Machine-learning estimates for possibly hypothetical materials (not calculations).

## a-SiO2/Ti3Bi interface
ML-r2SCAN results
remark: a learned potential made the glass; this method failed a lab check
effective gate work function φ_m,eff: 3.99 eV

## RbTiC8 (Ama2)
ML-HSE06 results
estimated energy band gap: 0.00 eV

## diamond(110) contacted by Nb3Sn
ML-r²SCAN with HSE06 band edges results
remark: this method failed a lab check
electron Schottky barrier: 4.39 eV

## Al0.4375Ga0.5625Sb/GaSb on InP(001)
ML-HSE06 with spin–orbit coupling results
remark: this method failed a lab check
conduction-band offset (GaSb minus Al0.4375Ga0.5625Sb): -0.01 eV

## monoclinic KNa7Pb2O7 (P2_1/c), neutral O vacancy (V_O), O-rich conditions
ML-r2SCAN results
formation enthalpy: 2.14 eV

## interface between Ti(0001) and baddeleyite-structured ZrO2(111)
ML-r²SCAN+rVV10 results
remark: this method failed a lab check
interface separation energy: 2.73 J/m^2

## orthorhombic FeNi2B3 (010) (Cmcm)
ML-r2SCAN results
WF: 5.08 eV

## P (R-3m), dilute La solute
ML-r²SCAN+rVV10 results
enthalpy of solution from the pure element: -0.51 eV

## monoclinic PIrSe (P2_1/c)
ML-r2SCAN results
enthalpy of formation: -0.69 eV/atom

## monoclinic ZrGe2Te4 (Cm)
ML-r2SCAN results
valence-band hole effective mass: 0.39 m_0

## tetragonal Cu6Fe2SnS8 (P-4m2)
ML-r2SCAN results
ε_s: 14.4

## orthorhombic Ca7In20MoPd12 (150) (Cmc2_1)
ML-PBEsol results
WF: 3.81 eV

## SrSnxGe1−xO3 (x = 0.75)/LaAlxY1−xO3 (x = 0.5) heterojunction grown on SrTiO3(001)
an ML model of a dielectric-dependent hybrid with spin–orbit coupling results
remark: this method failed a lab check
valence-band offset (SrSn0.75Ge0.25O3 minus LaAl0.5Y0.5O3): -0.51 eV

## monoclinic BaPt2P3 (P2_1/c), O substituting for P (O_P), under the most favorable growth conditions for the defect
ML-r²SCAN with HSE06 band edges results
remark: further charges may be stable
defect formation energy E^f for a mid-gap Fermi level: 2.34 eV

## interface between Li(110) and HfSiO4(101)
ML-r²SCAN+rVV10 with HSE06 band edges results
electron Schottky barrier: 2.09 eV

## orthorhombic Mn5Pd (081) (Cmmm)
ML-r2SCAN results
WF: 4.05 eV